Surrogate-model predictions

Task: estimate the ML-estimated r2SCAN result for Cl_i^0 in C (diamond-cubic).
Answer: long-range migration barrier 1.99 eV

Task: estimate the ML-HSE06 result for the B_Hf-V_Hf complex in baddeleyite-type HfO2.
Answer: fixed-charge binding energy (q = -5) 0.41 eV